These calculated values have been blurred a little, so none is exact

approximate HSE06 gives the B-on-C substitution next to C at an interstitial site in 4H-SiC (remark: B_C–C_i(+2) has rearranged away from the named sites) a fixed-charge binding energy for B_C(0) + C_i(+2) → B_C–C_i(+2) of 4.32 eV.

approximate HSE06 gives the 1NN complex of Y on the Hf sublattice with Ta on the Hf sublattice in baddeleyite-type HfO2 a binding energy (positive if they attract) (Ta_Hf(+1) + Y_Hf(-1) → Ta_Hf–Y_Hf(0)) of 0.29 eV.